Surrogate-model predictions

We ran ML-predicted HSE06 on Ni at an interstitial site paired with substitutional Ge on the Si site at nearest-neighbour distance in ZrSiO4 (I41/amd) (remark: shallow levels aren't counted) and found that its +2/+1 level below the conduction band minimum is 3.98 eV.
When one W atom in place of a host Zr atom next to Ge occupying one Zr site in monoclinic ZrO2 is calculated with ML-predicted HSE06 (remark: shallow levels aren't counted), the depth of the -1/-2 level below the CBM is 1.22 eV.